Estimated by a model fitted to DFT

| Formula | Space group | Case | Functional | Remark | Result |
|---|---|---|---|---|---|
| monoclinic ZrO2 | P21/c | Cl on O's site next to W on Zr's site | ML-predicted HSE06 | shallow levels aren't counted | transition level above valence band (+2/+1) 3.18 eV |
| monoclinic gallium oxide | - | nearest-neighbor Cl_O–Si_O pair | ML-HSE06 | shallow levels aren't counted | transition level above valence band (+3/+1) 2.16 eV |
| A-type lanthanum oxide | - | nearest-neighbor C_La–Sr_La pair | estimated HSE06 | shallow levels aren't counted | transition level above valence band (+1/0) 0.92 eV |